* Mn3Mo13 in Amm2: ML-DFT (r2SCAN) plasma energy 3.46 eV